Estimates, from a fitted model

Columns: ML-estimated characteristic Debye temperature [K]; ML-estimated hardness H [HV]; ML-estimated bulk modulus [GPa]; ML-estimated formation enthalpy [eV/atom]; ML-estimated thermal conductivity κ [W/(m K)]
Ti1.69Ni2Sn1.31: 350 684 143 -0.50 4.57
YTe2.85S0.15: 189 170 47.1 -1.1 21.9
F [P63/mmc]: 156 54 3.87 -0.22 2.47
LaPt9Si4: 253 800 209 -0.8 11.5
NdPPt3: 223 519 157 -1.0 10.6
Nb0.8Mo0.2B2: 839 2500 287 -0.67 68
LaNiSbO: 249 430 82 -1.9 3.99
Ga3NdNi: 315 460 93 -0.66 20.9
LuSr2MnO6: 451 1000 151 -3.0 2.59
LaZrSb [I4/mmm]: 227 410 70 -1.0 7.8
Si3Mo4Pt: 395 1100 239 -0.46 11.0
AuB2Ni2Tb: 378 1000 171 -0.51 19.9
V1.79Ru0.21: 438 490 188 -0.15 25.9
Nb0.8Co0.3Ta0.7Sb: 297 660 152 -0.33 6.0
CHf3InN: 370 589 193 -1.2 17.0
Ba3Fe2Si3O12: 425 792 94 -3.0 3.39
Co2LaNi2: 271 350 106 -0.18 16.8
Ge2Os2Tb: 270 585 158 -0.47 14.0
AsFNiSr: 281 350 71 -2.0 3.82
SbF5: 234 150 14.2 -2.3 2.57
AgEuNdS3 [Pnma, orthorhombic]: 244 190 57 -1.9 1.14
PbSSnTe: 170 68 37.9 -0.41 0.52
BeO6PtSr3: 423 800 131 -2.5 2.14
Fe5Pd2Si: 337 460 151 -0.22 17.7